ML-r²SCAN+rVV10 predicts that Ga₄Si₄Sn₉Te₉Se₄S₁₀ in P1 (at 300 K) has an isotopically pure κph of 0.7 W/m-K.

ML-r²SCAN predicts that Ba₂GdDyO₅ in Ima2 has a direction-averaged phonon thermal conductivity of the isotopically pure crystal at room temperature from the Boltzmann transport equation with r2SCAN of 1.8 W/m-K.

ML-r²SCAN+U gives NiGaYO₄ in P4₁ (at 300 K) an isotopically pure κph of 11 W/m-K.

ML-r²SCAN+U predicts that double perovskite Ca₂CrSbO₆ (at 300 K) has an isotopically pure κph of 8 W/m-K.

ML-r²SCAN gives Y3InN4 in I4/mmm (temperature: 300) a direction-averaged phonon thermal conductivity of the isotopically pure crystal at room temperature from the Boltzmann transport equation with r2SCAN of 9 W/m-K.

ML-r²SCAN+rVV10 predicts that Sn₂TaO₆ in Pnna has a direction-averaged phonon thermal conductivity of the isotopically pure crystal at room temperature from the Boltzmann transport equation with r2SCAN of 6 W/m-K.

ML-r²SCAN+rVV10 predicts that Mg₂HgS₃ in Cc has a direction-averaged phonon thermal conductivity of the isotopically pure crystal at room temperature from the Boltzmann transport equation with r2SCAN of 1.9 W/m-K.

ML-r²SCAN predicts that Cd₃SeS₂ in Cc (at 300 K) has an isotopically pure κph of 7 W/m-K.

ML-r²SCAN+rVV10 predicts that Mn₂SeS₆ in C2/m (at 300 K) has an isotopically pure κph of 16 W/m-K.

ML-r²SCAN gives trihafnium tetranitride in R-3m (at 300 K) an isotopically pure κph of 5 W/m-K.

ML-r²SCAN gives CuAl₄As₃Te₂ in I-4m2 (temperature: 300) a direction-averaged phonon thermal conductivity of the isotopically pure crystal at room temperature from the Boltzmann transport equation with r2SCAN of 15 W/m-K.

ML-r²SCAN+U predicts that Rb3Pu2Tl3F14 in P-1 (at 300 K) has an isotopically pure κph of 0.5 W/m-K.

ML-r²SCAN gives Cu6TaVSe8 in P-4m2 (at 300 K) an isotopically pure κph of 5 W/m-K.

ML-r²SCAN+rVV10 gives Ga₃SbSe₃ in Cm (at 300 K) an isotopically pure κph of 6 W/m-K.

ML-r²SCAN gives LaCrSb2Te3Se3 in Pnma (at 300 K) an isotopically pure κph of 0.9 W/m-K.

ML-r²SCAN predicts that CaZn(HfO₃)₂ in R-3 (at 300 K) has an isotopically pure κph of 4 W/m-K.

ML-r²SCAN+U predicts that Rh2FeCrO6 in R3 (at 300 K) has an isotopically pure κph of 23 W/m-K.

ML-r²SCAN gives YAg₄Bi₃Te₈O₃₂ in P1 (at 300 K) an isotopically pure κph of 1.5 W/m-K.

ML-r²SCAN gives HfFe4As2O13 in Pbcn a direction-averaged phonon thermal conductivity of the isotopically pure crystal at room temperature from the Boltzmann transport equation with r2SCAN of 6 W/m-K.

ML-r²SCAN predicts that Na₂PdS₃ in C2/m (at 300 K) has an isotopically pure κph of 4 W/m-K.

ML-r²SCAN predicts that Na₃Si₃B₁₀P₄C in P222 (temperature: 300) has a direction-averaged phonon thermal conductivity of the isotopically pure crystal at room temperature from the Boltzmann transport equation with r2SCAN of 9 W/m-K.

ML-r²SCAN gives BaPbLa₂Ga₂O₈ in I4/mcm a direction-averaged phonon thermal conductivity of the isotopically pure crystal at room temperature from the Boltzmann transport equation with r2SCAN of 1.9 W/m-K.

ML-r²SCAN+rVV10 gives CuInSiSe4 in Iba2 a direction-averaged phonon thermal conductivity of the isotopically pure crystal at room temperature from the Boltzmann transport equation with r2SCAN of 4 W/m-K.

ML-r²SCAN gives AcAgOTe in Amm2 a direction-averaged phonon thermal conductivity of the isotopically pure crystal at room temperature from the Boltzmann transport equation with r2SCAN of 1.4 W/m-K.